In₃Sc₂Ca (P4/mmm, #123) by ML-r2SCAN -> hydrostatic bulk modulus 57 GPa
Mg₃TiY (Cmmm, #65) by ML-r2SCAN -> hydrostatic bulk modulus 48 GPa
Ca3Pd7Ga2 (P-6m2) by ML-r2SCAN -> hydrostatic bulk modulus 101 GPa
AlIrZn₄Pd₂ (P3m1, #156) by ML-r2SCAN -> hydrostatic bulk modulus 156 GPa
Li₄Mg₃P₃O₁₂Cl (P4̄3n, #218) by ML-r2SCAN -> hydrostatic bulk modulus 59 GPa
MgCsCl₃ (R3̄m, #166) by ML-r2SCAN+rVV10 -> hydrostatic bulk modulus 26 GPa
Pt6InGa (P4/mmm) by ML-r2SCAN -> hydrostatic bulk modulus 229 GPa
Ni₂CuCdO₄ (Fm3̄m, #225) by ML-r2SCAN+U -> hydrostatic bulk modulus 181 GPa
Ag₁₂TiSc₄Hf₇ (I4̄m2, #119) by ML-r2SCAN -> hydrostatic bulk modulus 111 GPa
GaRh₃Pt₄ (I4/mmm, #139) by ML-r2SCAN -> hydrostatic bulk modulus 252 GPa
TmAgS2 (I41md) by ML-r2SCAN -> hydrostatic bulk modulus 74 GPa
AlRhCoMn (F4̄3m, #216) by ML-r2SCAN -> hydrostatic bulk modulus 178 GPa